# Neural-network predictions for known or invented materials (not simulated directly)

ML-RPBE predicts that rhombohedral Bi₃SbTe₆(0001) (R-3m) has a ΔE_H (RPBE) of 1.22 eV. an ML model of a dielectric-dependent hybrid + SOC gives β-Al₀.₂₅In₀.₂₅Ga₁.₅O₃/β-Al₀.₅In₀.₅GaO₃ (substrate: β-Al₀.₂₅Ga₁.₇₅O₃(001)) (remark: this method failed a lab check) a ΔE_c (β-Al₀.₅In₀.₅GaO₃ relative to β-Al₀.₂₅In₀.₂₅Ga₁.₅O₃) of -0.06 eV. ML-r2SCAN+rVV10 with HSE06 band edges predicts that Pt (111)/ZnTiO₃ (10−14) has a φ_Bn of 2.04 eV. ML-r2SCAN predicts that amorphous 25.8P₂O₅·47.7SiO₂·23.2TiO₂·3.2B₂O₃ (remark: a learned potential made the glass) has a dielectric constant κ (static) of 6.03.